Estimated by a model fitted to DFT

formula; system; theory; remark; transition level above valence band (+1/0) [eV]
monoclinic HfO2; Ba on Hf's site next to interstitial Co; ML-estimated HSE06; shallow levels aren't counted; 1.85